Estimates for ideal, clean interfaces

ML-estimated r2SCAN+rVV10 predicts that P63/mmc Ru2B3(10-10) on P63/mmc Co(0001) has an interface separation energy of 4.48 J/m^2.

ML-estimated r2SCAN+rVV10 predicts that cubic Y₂C₃ (110) on top of cubic ScAl₃ (110) has an interface separation energy of 2.36 J/m^2.

ML-estimated r2SCAN+rVV10 gives monoclinic NdPO₄ (001) on top of orthorhombic Ag₂GeS₃ (100) an interface separation energy of 0.38 J/m^2.

ML-estimated r2SCAN+rVV10 predicts that tetragonal Mo₂B (001) on top of cubic NiSi₂ (110) has an interface separation energy of 4.26 J/m^2.

ML-estimated r2SCAN+rVV10 gives the Mo (110)/SnO₂ (101) (rutile type) interface (remark: this method failed a lab check: a work of adhesion's change between two substrates) a work of interfacial separation per unit area of 3.83 J/m^2.

ML-estimated r2SCAN+rVV10 predicts that rhombohedral Mo₃Te₄ (01-12) on top of tetragonal ZrS (001) has an interface separation energy of 0.49 J/m^2.

ML-estimated r2SCAN+rVV10 gives I41md NbAs(001) on Im-3m Mo(110) an interface separation energy of 4.94 J/m^2.

ML-estimated r2SCAN+rVV10 predicts that the Na (110)/Ta-terminated Ta₂N (10−11) (ε-Fe2N type) interface (remark: this method has passed no lab check, and failed one on pairs that react) has a work of interfacial separation per unit area of 1.59 J/m^2.

ML-estimated r2SCAN+rVV10 predicts that orthorhombic PtGe (001) on top of triclinic CaGe₂O₅ (100) (remark: this method failed a lab check: work of separation) has an interface separation energy of 0.78 J/m^2.

ML-estimated r2SCAN+rVV10 predicts that trigonal Co₂AlSi₂ (01-11) on top of cubic Au (100) has an interface separation energy of 2.6 J/m^2.

ML-estimated r2SCAN+rVV10 predicts that cubic Nb (110) on top of orthorhombic Ti₆Ge₅ (110) has an interface separation energy of 3.88 J/m^2.

ML-estimated r2SCAN+rVV10 predicts that orthorhombic SrRuO₃ (100) on top of cubic V₃Si (100) has an interface separation energy of 3.56 J/m^2.

ML-estimated r2SCAN+rVV10 predicts that cubic ScPt₃ (100) on top of cubic AgBr (100) (remark: this method failed a lab check: work of separation) has an interface separation energy of 1.56 J/m^2.

ML-estimated r2SCAN+rVV10 predicts that I-4 Ni3P(110) on Fm-3m TbAs(100) has an interface separation energy of 1.85 J/m^2.

ML-estimated r2SCAN+rVV10 predicts that I41/a SrZnF4(001) on I41/a SrWO4(001) has an interface separation energy of 1.39 J/m^2.

ML-estimated r2SCAN+rVV10 predicts that tetragonal Fe₂B (001) on top of cubic ScAl₃ (100) has an interface separation energy of 3.95 J/m^2.

ML-estimated r2SCAN+rVV10 predicts that Pm-3n V3Sn(111) on P63/mmc Ho(0001) has an interface separation energy of 3.32 J/m^2.

ML-estimated r2SCAN+rVV10 gives tetragonal CdSiAs₂ (110) on top of orthorhombic AlO₂H (100) an interface separation energy of 0.5 J/m^2.

ML-estimated r2SCAN+rVV10 gives Fm-3m Cu(100) on R32 Ni3S2(10-11) an interface separation energy of 2.11 J/m^2.

ML-estimated r2SCAN+rVV10 predicts that hexagonal YCu₅ (0001) on top of rhombohedral ZnSnF₆ (01-12) (remark: this method failed a lab check: work of separation) has an interface separation energy of 1.43 J/m^2.

ML-estimated r2SCAN+rVV10 gives P63/mmc PdTe(0001) on R-3m KErS2(0001) (remark: this method failed a lab check: work of separation) an interface separation energy of 0.48 J/m^2.

ML-estimated r2SCAN+rVV10 predicts that tetragonal Ir₃Si (110) on top of cubic Cu (111) has an interface separation energy of 4.12 J/m^2.

ML-estimated r2SCAN+rVV10 gives tetragonal InBi (001) on top of tetragonal FePt (001) an interface separation energy of 2.12 J/m^2.

ML-estimated r2SCAN+rVV10 predicts that Au(111) on GaN(10−10) (wurtzite structure) (remark: this method failed its lab check) has a work of interfacial separation per unit area of 1.6 J/m^2.

ML-estimated r2SCAN+rVV10 gives hexagonal Pt₂B (0001) on top of cubic LaPd₃ (110) an interface separation energy of 3.38 J/m^2.

ML-estimated r2SCAN+rVV10 gives Pm-3m LaZn(110) on Fd-3m LuRh2(110) an interface separation energy of 3.27 J/m^2.

ML-estimated r2SCAN+rVV10 gives orthorhombic PtO₂ (010) on top of cubic Ge (110) an interface separation energy of 3.07 J/m^2.

ML-estimated r2SCAN+rVV10 gives cubic YIr₂ (110) on top of hexagonal Ti (10-11) an interface separation energy of 5.38 J/m^2.

ML-estimated r2SCAN+rVV10 gives Cmcm HfGe2(010) on Fm-3m LaS(100) an interface separation energy of 1.96 J/m^2.

ML-estimated r2SCAN+rVV10 gives hexagonal Tl (0001) on top of cubic ScAl₃ (100) an interface separation energy of 1.28 J/m^2.

ML-estimated r2SCAN+rVV10 predicts that orthorhombic TiSi (210) on top of cubic Mo₃Ge (100) has an interface separation energy of 4.07 J/m^2.

ML-estimated r2SCAN+rVV10 gives Na(110) on SrO(001) (rock salt structure) (remark: this method failed a lab check: a work of adhesion's change between two substrates) a work of interfacial separation per unit area of 0.37 J/m^2.